Machine-learning estimates, not calculations

Formula & Theory & Remark & Work of separation [J m⁻²] \\
\hline
rhombohedral PdCoO2 (01-12)/tetragonal CdSnAs2 (101) interface & estimated r²SCAN+rVV10 & this method failed a lab check: work of separation & 0.76 \\
P2/c YTaO4(010) on I4/mcm AgAuF4(112) & estimated r²SCAN+rVV10 & - & 0.84 \\
trigonal Ho2O2Se (0001)/orthorhombic CaZrO3 (100) interface & estimated r²SCAN+rVV10 & - & 1.5 \\
P4/mbm Ta3B2(111) on C2/m Nb2Se(001) & estimated r²SCAN+rVV10 & - & 2.88 \\
Fd-3m YPt2(110) on Pm-3m NdZn(110) & estimated r²SCAN+rVV10 & - & 3.06 \\
hexagonal Zr (10-11)/rhombohedral Sb2Te3 (0001) interface & estimated r²SCAN+rVV10 & this method failed a lab check: work of separation & 2.56 \\
P-3m1 Co2AlSi2(01-11) on Cc Cu2SnS3(010) & estimated r²SCAN+rVV10 & this method failed a lab check: work of separation & 1.66 \\
tetragonal NdOBr (001)/cubic CaSe (100) interface & estimated r²SCAN+rVV10 & - & 0.51 \\